{"formula": "Hf3Cu6Os2Pd3Pt", "sg": "P4/mmm", "xc": "ML-r2SCAN", "plasma frequency [eV]": 3.41}
{"formula": "Mn6AlGe", "sg": "P4/mmm", "xc": "ML-r2SCAN", "plasma frequency [eV]": 3.08}
{"formula": "DyMn2FeSi2Mo", "sg": "C2/m", "xc": "ML-r2SCAN", "plasma frequency [eV]": 1.80}
{"formula": "Ga9Ag2SnAsSe6S10", "sg": "P3m1", "xc": "ML-r2SCAN", "plasma frequency [eV]": 1.08}